crystal, space group, theory, C44 [GPa]
triclinic BeGe3Rh3SO3, "P-1, triclinic", ML-r2SCAN meta-GGA, 37.6
monoclinic SrPt(AsO4)2, "C2/m, monoclinic", ML-r2SCAN meta-GGA, 44.1
monoclinic AgTi(SO4)2, "C2/m, monoclinic", ML-r2SCAN+U, 21.3
orthorhombic Sc2TiPt2In3, "Amm2, orthorhombic", ML-r2SCAN meta-GGA, 54.1